Surrogate-model predictions for materials that may not exist (not first-principles results)

crystal & functional & remark & result \\
\hline
In0.25Al0.75As0.5625P0.4375/In0.875Al0.125As0.9375P0.0625 on In0.875Al0.125As(001) & ML-HSE06 + SOC & this method failed a lab check & VBO (In0.25Al0.75As0.5625P0.4375 − In0.875Al0.125As0.9375P0.0625) -0.2 eV \\
interface of SiGe (Ge fraction 0.75) with Hg0.0625Zn0.5Cd0.4375S, (001) orientation, at the in-plane lattice constant of Si0.375Ge0.625 & ML-HSE06 + SOC & this method failed a lab check & VBO (Si0.25Ge0.75 − Hg0.0625Zn0.5Cd0.4375S) 1.7 eV \\
interface of silicon with SiGe (Ge fraction 0.0625), (001) orientation, at the in-plane lattice constant of Si & ML-HSE06 + SOC & this method failed a lab check & VBO (Si − Si0.9375Ge0.0625) -0.1 eV \\
MgS0.8125Te0.1875/MgSe0.9375Te0.0625 on InP(001) & ML-HSE06 + SOC & this method failed a lab check & VBO (MgS0.8125Te0.1875 − MgSe0.9375Te0.0625) 0.1 eV \\
interface of InSbP (P fraction 0.125) with Al0.5Ga0.5P0.625Sb0.375, (001) orientation, at the in-plane lattice constant of GaAs & ML-HSE06 + SOC & this method failed a lab check & VBO (InSb0.875P0.125 − Al0.5Ga0.5P0.625Sb0.375) 1.2 eV \\
Si0.0625Ge0.9375/Si0.71875Ge0.28125 on Si0.5Ge0.5(001) & ML-HSE06 + SOC & this method failed a lab check & VBO (Si0.0625Ge0.9375 − Si0.71875Ge0.28125) 0.6 eV \\
InAs0.125P0.875/In0.5Ga0.5As on GaAs(001) & ML-HSE06 + SOC & this method failed a lab check & VBO (InAs0.125P0.875 − In0.5Ga0.5As) -0.4 eV \\
interface of In0.25Ga0.75As0.75P0.25 with GaAsP (P fraction 0.6875), (001) orientation, at the in-plane lattice constant of GaAs & ML-HSE06 + SOC & this method failed a lab check & VBO (In0.25Ga0.75As0.75P0.25 − GaAs0.3125P0.6875) 0.1 eV \\
interface of AlGaSb (Al fraction 0.8125) with AlAsSb (Sb fraction 0.3125), (001) orientation, at the in-plane lattice constant of GaSb & ML-HSE06 + SOC & this method failed a lab check & VBO (Al0.8125Ga0.1875Sb − AlAs0.6875Sb0.3125) 0.3 eV \\
interface of InGaSb (In fraction 0.625) with gallium antimonide, (001) orientation, at the in-plane lattice constant of InAs & ML-HSE06 + SOC & this method failed a lab check & VBO (In0.625Ga0.375Sb − GaSb) 0.2 eV \\
In0.75Al0.25As/In0.1875Al0.8125As0.375Sb0.625 on Zn0.625Cd0.375Se(001) & ML-HSE06 + SOC & this method failed a lab check & VBO (In0.75Al0.25As − In0.1875Al0.8125As0.375Sb0.625) -0.4 eV \\
Al0.125Ga0.875As/Al0.9375Ga0.0625As0.8125Sb0.1875 on GaAs(110) & ML-HSE06 + SOC & this method failed a lab check & VBO (Al0.125Ga0.875As − Al0.9375Ga0.0625As0.8125Sb0.1875) 0.1 eV \\
interface of InAlAs (In fraction 0.6875) with InAlAs (In fraction 0.3125), (001) orientation, at the in-plane lattice constant of InAs0.625P0.375 & ML-HSE06 + SOC & this method failed a lab check & VBO (In0.6875Al0.3125As − In0.3125Al0.6875As) 0.0 eV \\
interface of zinc oxide with AlGaN (Al fraction 0.1875), (0001) orientation, at the in-plane lattice constant of GaN & ML-HSE06 + SOC & this method failed a lab check & VBO (ZnO − Al0.1875Ga0.8125N) 0.2 eV \\
In0.3125Al0.125Ga0.5625N/Al0.0625Ga0.9375N on Al0.1875Ga0.8125N(0001) & ML-HSE06 + SOC & this method failed a lab check & VBO (In0.3125Al0.125Ga0.5625N − Al0.0625Ga0.9375N) 0.3 eV \\
In0.625Ga0.375As/In0.5Al0.5As on InP(001) & ML-HSE06 + SOC & this method failed a lab check & VBO (In0.625Ga0.375As − In0.5Al0.5As) 0.3 eV \\